Approximate values from a learned model:

Ti3VN2 [Imma], (101) surface plane; ML-DFT (r2SCAN); E_vac − EF 3.63 eV